In place of calculations or measurements, all entries below give a machine-learned model's estimate of what the named method would yield. Some random noise has been added.

In ML-predicted HSE06, the neutral complex binding energy associated with a defect pair in rutile TiO2 with one Ta atom in an interstitial position next to the Cl-on-O substitution is -0.97 eV.
Evaluating the incremental interstitial binding energy for the defect in Si made by adding the Au_i defect to the dopant-decorated vacancy CV (remark: all defects neutral) with ML-predicted HSE06 gives 5.7 eV.
Question: For the nearest-neighbour configuration of an interstitial Cr atom and Hf substituting for Si in SiGe, ordered as zinc blende (the real alloy is random), what is the defect binding energy (pair and separate parts all uncharged, positive means bound) in ML-predicted HSE06? Answer: 1.4 eV.
ML-predicted HSE06 predicts the neutral binding energy (referenced to the two isolated neutral defects, positive if pairing is favoured) for a complex of Be substituting for Zn and Li at an interstitial site at nearest-neighbour separation in zinc-blende ZnSe to be 0.9 eV.
